Output of a DFT surrogate for possibly hypothetical materials (not simulated directly)

When a (130)-oriented Ca3 Fe1 Te4 surface (space group Pmmm) is calculated with ML-r²SCAN+rVV10, the specific surface energy is 0.45 J m-2.

We ran ML-r2SCAN on a-Ta0.57Y0.43O1.557N0.342 (remark: a learned potential made the glass) and found that its formation energy per atom is -2.84 eV per atom.

We ran ML-r2SCAN on Hf75Fe25 metallic glass (remark: a learned potential made the glass) and found that its density is 13.18 g/cc.

We ran ML-r2SCAN on Mg6 Se8 Si1 (space group P-4) (remark: without LO-TO splitting) and found that its highest-frequency Γ mode without LO–TO splitting is 386 cm-1.

We ran ML-r²SCAN+rVV10 on Br1 K2 O1 Rb1 (space group P63/mmc) and found that its predicted band gap Eg is 1.66 eV.

We ran ML-r²SCAN+rVV10 on a tetragonal LaOBr(001)/tetragonal VNi3(101) stack (remark: this method failed a lab check) and found that its work of separation W_sep is 1.08 J m-2.

When a vanadium monovacancy in As2 O6 V1 (space group P21) (in the growth that favours it most) is calculated with ML-r²SCAN with HSE06 band edges (remark: further charges may be stable), the ΔHf (EF = E_VBM + Eg/2) is 4.23 eV.

When amorphous 46.1ZnO–26.2SnO2–23WO3–4.7Ga2O3 (mol%) is calculated with ML-r²SCAN with HSE06's shift (remark: a learned potential made the glass; this method failed a lab check), the predicted Tauc-plot optical bandgap is 3.61 eV.

We ran ML-r2SCAN on C1 La6 S5 (space group C2/m) and found that its formation energy from the elements is -2.11 eV per atom.

We ran ML-r²SCAN+rVV10 on a neutral Cl monovacancy in C7H5Cl5OTi (space group P-1) (Cl-rich) and found that its formation energy E_f is 2.84 eV.

When In1 Li1 Mo2 O9 Sr1 (space group Cm) (temperature: 300) is calculated with ML-r2SCAN, the κL (avg., isotopically pure, 300 K, r2SCAN-BTE) is 1.20 W m⁻¹ K⁻¹.

We ran ML-r²SCAN+rVV10 on amorphous Sb44Al21Zn19P16 oxide (remark: a learned potential made the glass) and found that its density is 4.78 g/cc.